Machine-learning estimates, not calculations

Ge, Sn_Ge-V_Ge pair in the -2 charge state, diamond-cubic by surrogate r2SCAN -> migration barrier 1.14 eV